Output of a DFT surrogate for possibly hypothetical materials (not calculations).

ML-r2SCAN+rVV10 run on TiSi(210) deposited on YOF(0001), coincidence cell 2 (remark: this method failed a lab check) finished: work per unit area to separate the interface into two free surfaces = 0.53 J/m^2
ML-r2SCAN with HSE06 band edges run on AgInSeS (I2₁2₁2₁, #24), S on the Se site (remark: further charges may be stable) finished: (+1/0) level relative to the valence band maximum = 0.01 eV